Machine-learning estimates, not calculations

[ML-predicted r2SCAN+rVV10] P-3m1 CaMg2Sb2(0001) on P63/mmc BaAgSb(11-20): ideal work of separation = 0.88 J/m2
[ML-predicted r2SCAN+rVV10] tetragonal Ni2B(110) on an orthorhombic Cu2GeTe3(010) substrate: ideal work of separation = 2.11 J/m2
[ML-predicted r2SCAN+rVV10] cubic YZn(100) on a palmierite-type Ba3V2O8(0001) substrate (remark: this method failed a lab check: work of separation): ideal work of separation = 0.57 J/m2
[ML-predicted r2SCAN+rVV10] tetragonal SnF4(001) on a cubic BaS(100) substrate: ideal work of separation = 0.36 J/m2
[ML-predicted r2SCAN+rVV10] SiC(100) [F-43m] on an orthorhombic PtGeSe(010) substrate: ideal work of separation = 2.77 J/m2
[ML-predicted r2SCAN+rVV10] tetragonal TaMoN(001) on a cubic ScAs(100) substrate: ideal work of separation = 1.28 J/m2
[ML-predicted r2SCAN+rVV10] P21/c NdPO4(010) on C2/m As2Te3(100): ideal work of separation = 0.21 J/m2
[ML-predicted r2SCAN+rVV10] Fm-3m Cu(111) on Pm-3m ScPd3(100): ideal work of separation = 3.4 J/m2